TaC(100)/HfS2 monolayer junction by ML-r2SCAN+rVV10 -> unrelaxed separation energy per unit area 1.04 J/m2
Ru(10-10)/WSi2N4 monolayer junction by ML-r2SCAN+rVV10 -> unrelaxed separation energy per unit area 0.61 J/m2
TaC(100)/GeSe monolayer junction by ML-r2SCAN+rVV10 -> unrelaxed separation energy per unit area 0.90 J/m2
monolayer PtTe2 on RuAl(110) by ML-r2SCAN+rVV10 -> unrelaxed separation energy per unit area 1.86 J/m2
Ru(0001)/Bi2Te3 monolayer junction by ML-r2SCAN+rVV10 -> unrelaxed separation energy per unit area 1.90 J/m2
Sb(01-12)/HfS2 monolayer junction by ML-r2SCAN+rVV10 -> unrelaxed separation energy per unit area 0.34 J/m2
ZrTe2/PtSe2 monolayer junction by ML-r2SCAN+rVV10 -> unrelaxed separation energy per unit area 0.26 J/m2
In(101)/TiS3 monolayer junction by ML-r2SCAN+rVV10 -> unrelaxed separation energy per unit area 0.51 J/m2
Ca2N/α-In2Se3 monolayer (tetrahedral In down) junction by ML-r2SCAN+rVV10 -> unrelaxed separation energy per unit area 3.06 J/m2
Re(0001)/SnO monolayer junction by ML-r2SCAN+rVV10 -> unrelaxed separation energy per unit area 1.65 J/m2
Nb(110)/PtS2 monolayer junction by ML-r2SCAN+rVV10 -> unrelaxed separation energy per unit area 5.05 J/m2
Pb(110)/α-In2Se3 monolayer (octahedral In down) junction by ML-r2SCAN+rVV10 -> unrelaxed separation energy per unit area 0.55 J/m2
Re(10-10)/MoTe2 monolayer junction by ML-r2SCAN+rVV10 -> unrelaxed separation energy per unit area 1.61 J/m2
TiN(100)/MoSe2 monolayer junction by ML-r2SCAN+rVV10 -> unrelaxed separation energy per unit area 0.73 J/m2
monolayer SnS on HfSiS by ML-r2SCAN+rVV10 -> unrelaxed separation energy per unit area 0.35 J/m2
monolayer MoSe2 on WSi2(110) by ML-r2SCAN+rVV10 -> unrelaxed separation energy per unit area 0.84 J/m2
In(001)/ZrSe2 monolayer junction by ML-r2SCAN+rVV10 -> unrelaxed separation energy per unit area 0.50 J/m2
VN(100)/GaS monolayer junction by ML-r2SCAN+rVV10 -> unrelaxed separation energy per unit area 0.49 J/m2
CoSi2(110)/InSe monolayer junction by ML-r2SCAN+rVV10 -> unrelaxed separation energy per unit area 0.61 J/m2
Pd(111)/arsenene monolayer junction by ML-r2SCAN+rVV10 -> unrelaxed separation energy per unit area 2.00 J/m2
Ti2CCl2/GaSe monolayer junction by ML-r2SCAN+rVV10 -> unrelaxed separation energy per unit area 0.23 J/m2
Au(100)/α-In2Se3 monolayer (tetrahedral In down) junction by ML-r2SCAN+rVV10 -> unrelaxed separation energy per unit area 0.57 J/m2
monolayer MoS2 on TiN(100) by ML-r2SCAN+rVV10 -> unrelaxed separation energy per unit area 0.78 J/m2
Cd(10-10)/HfSe2 monolayer junction by ML-r2SCAN+rVV10 -> unrelaxed separation energy per unit area 0.43 J/m2
TaN(100)/SnSe2 monolayer junction by ML-r2SCAN+rVV10 -> unrelaxed separation energy per unit area 3.64 J/m2
Au(100)/α-In2Se3 monolayer (octahedral In down) junction by ML-r2SCAN+rVV10 -> unrelaxed separation energy per unit area 0.85 J/m2
monolayer GeS on RuO2(110) by ML-r2SCAN+rVV10 -> unrelaxed separation energy per unit area 2.06 J/m2
Rh(111)/HfS2 monolayer junction by ML-r2SCAN+rVV10 -> unrelaxed separation energy per unit area 1.64 J/m2
Al(110)/BiOCl monolayer junction by ML-r2SCAN+rVV10 -> unrelaxed separation energy per unit area 0.34 J/m2
monolayer GeSe on Co(10-10) by ML-r2SCAN+rVV10 -> unrelaxed separation energy per unit area 3.07 J/m2
Fe(110)/Bi2Se3 monolayer junction by ML-r2SCAN+rVV10 -> unrelaxed separation energy per unit area 3.61 J/m2
V(110)/PtSe2 monolayer junction by ML-r2SCAN+rVV10 -> unrelaxed separation energy per unit area 3.60 J/m2